Surrogate-model predictions

At the ML-r2SCAN+rVV10 level, Pm-3m Pd3Sn(111) on Pm-3m ThRh3(111) shows a work of separation of 3.68 J/m².
According to ML-r2SCAN+rVV10, the TiAl (110) (P4/mmm)/GaSb (110) (F-43m) interface (remark: this method failed a lab check: work of separation) has a work of separation of 1.68 J/m².
According to ML-r2SCAN+rVV10, the Cd (10-11) (P63/mmc)/TaSb2 (001) (C2/m) interface has a work of separation of 1.93 J/m².
At the ML-r2SCAN+rVV10 level, the Th (110) (Fm-3m)/Zr2Se (110) (Pnnm) interface shows a work of separation of 2.47 J/m².
At the ML-r2SCAN+rVV10 level, Ba(110) on PtCoO2(01−12) (delafossite structure) (remark: this method has passed no lab check, and failed one on pairs that react) shows a work of separation of 2.31 J/m².
According to ML-r2SCAN+rVV10, the LaCu2 (10-10) (P6/mmm)/BiI3 (01-12) (R-3) interface (remark: this method failed a lab check: work of separation) has a work of separation of 2.03 J/m².
According to ML-r2SCAN+rVV10, the Co (10-11) (P63/mmc)/NiSb2 (110) (Pnnm) interface has a work of separation of 3.04 J/m².
According to ML-r2SCAN+rVV10, the HoTl (100) (Pm-3m)/HfRu (100) (Pm-3m) interface has a work of separation of 4.04 J/m².
According to ML-r2SCAN+rVV10, the PbSe (100) (Fm-3m)/KrF2 (101) (I4/mmm) interface has a work of separation of 1.52 J/m².
According to ML-r2SCAN+rVV10, the PtSi (011) (Pnma)/Ru (10-10) (P63/mmc) interface has a work of separation of 3.83 J/m².
At the ML-r2SCAN+rVV10 level, the Gd2BiO2 (101) (I4/mmm)/Ge (111) (Fd-3m) interface (remark: this method failed a lab check: work of separation) shows a work of separation of 1.28 J/m².
According to ML-r2SCAN+rVV10, Fm-3m Ir(100) on Fm-3m LaN(100) (remark: this method failed a lab check: work of separation) has a work of separation of 2.83 J/m².
At the ML-r2SCAN+rVV10 level, Y(0001) on Nb2C(0001) (anti-CdI2 structure) (remark: this method has passed no lab check, and failed one on pairs that react) shows a work of separation of 3.43 J/m².
At the ML-r2SCAN+rVV10 level, the Ir (110) (Fm-3m)/DyH2 (111) (Fm-3m) interface shows a work of separation of 3.81 J/m².
At the ML-r2SCAN+rVV10 level, the RuSe2 (100) (Pa-3)/MgAl2O4 (100) (Fd-3m) interface shows a work of separation of 1.5 J/m².
At the ML-r2SCAN+rVV10 level, Ir (001) on GeO2 (101) (rutile type) (remark: this method failed a lab check: a work of adhesion's change between two substrates) shows a work of separation of 2.07 J/m².
At the ML-r2SCAN+rVV10 level, the ScSb (100) (Fm-3m)/YGa2 (11-20) (P6/mmm) interface shows a work of separation of 1.43 J/m².
At the ML-r2SCAN+rVV10 level, the Ba2ZrO4 (001) (I4/mmm)/RuSi (100) (P213) interface shows a work of separation of 1.06 J/m².
According to ML-r2SCAN+rVV10, P-3m1 PtSe2(0001) on Pmmn CuTe(001) has a work of separation of 0.36 J/m².
At the ML-r2SCAN+rVV10 level, the ZrN (100) (Fm-3m)/TaB (111) (Cmcm) interface shows a work of separation of 2.89 J/m².
According to ML-r2SCAN+rVV10, Au (001) on orthorhombic perovskite-structured LaInO3 (010) (remark: this method failed a lab check: a work of adhesion's change between two substrates) has a work of separation of 1.64 J/m².
At the ML-r2SCAN+rVV10 level, the MoP (10-11) (P-6m2)/VTc (100) (Pm-3m) interface shows a work of separation of 5.13 J/m².
At the ML-r2SCAN+rVV10 level, Fm-3m Yb(110) on Fm-3m PbF2(111) (remark: this method failed a lab check: work of separation) shows a work of separation of 1.44 J/m².
According to ML-r2SCAN+rVV10, the ZrTe (11-20) (P-6m2)/Pd3P2S8 (0001) (P-3m1) interface (remark: this method failed a lab check: work of separation) has a work of separation of 0.8 J/m².
At the ML-r2SCAN+rVV10 level, P63/mmc Mg(10-10) on Pm-3n Nb3Ge(100) shows a work of separation of 2.49 J/m².
According to ML-r2SCAN+rVV10, the Re (10-11) (P63/mmc)/Ca2SiO4 (100) (Pnma) interface (remark: this method failed a lab check: work of separation) has a work of separation of 1.24 J/m².
According to ML-r2SCAN+rVV10, the NbGa3 (101) (I4/mmm)/Sr (10-11) (P63/mmc) interface has a work of separation of 2 J/m².
At the ML-r2SCAN+rVV10 level, P63/mmc Hf3Al3C5(0001) on Pm-3m ScRh3(100) shows a work of separation of 4.77 J/m².
According to ML-r2SCAN+rVV10, the ZnIn2Te4 (100) (I-4)/AgInS2 (101) (I-42d) interface has a work of separation of 0.55 J/m².
According to ML-r2SCAN+rVV10, the Ti2C (111) (Fd-3m)/Ta2C (0001) (P-3m1) interface has a work of separation of 6.11 J/m².
According to ML-r2SCAN+rVV10, P-6m2 TaN(10-11) on Pnma SrTa2O6(100) (remark: this method failed a lab check: work of separation) has a work of separation of 2.41 J/m².
At the ML-r2SCAN+rVV10 level, Pbam Ti9Se2(010) on Pm-3n V3Si(100) shows a work of separation of 3.18 J/m².